tetragonal ZnNbCu4In2 (P4/mmm, tetragonal) was studied in ML-r²SCAN, where its elastic shear modulus equals 45.5 GPa.

Ba8AgAs5 (I-4) was studied in ML-r²SCAN (remark: without LO-TO splitting), where its highest optical phonon frequency at Γ equals 146 cm^-1.

Within ML-r²SCAN with HSE06 band edges, the point defect Cl_O in triclinic Na4GeO4 (P-1, triclinic) (remark: further charges may be stable) is found to have a donor level (+1/0) above E_v of 3.73 eV.

Within ML-r²SCAN+rVV10 with HSE06 band edges, BaMg2P2(10-11) on cubic gallium nitride (100), lattice match 2 is found to have a ΔE_v (film relative to the substrate) of 0.64 eV.